Machine-learning estimates, not calculations

| formula | case | theory | migration barrier [eV] |
|---|---|---|---|
| rhombohedral LiTaO3 | Na hopping between interstitial positions, +1 charge state | surrogate DFT-HSE06 | 1.73 |
| rock-salt TiN | diffusion of the O_Ti-Va_Ti complex | ML-DFT-r2SCAN | 4.12 |